Rough figures, taken from calculations and perturbed at random

| Compound | Symmetry | System | Theory | Result |
|---|---|---|---|---|
| HfZrO4 | Pc | C_O-V_O pair, an ordered alloy | approximate HSE06 | location of ε(+2/0) above the valence band edge 2.6 eV |
| 2H-MoS2 | P63/mmc | vacant Mo site paired with Se substituting for S at nearest-neighbour distance | approximate HSE06 | ε(0/-1) above the valence band maximum 0.35 eV |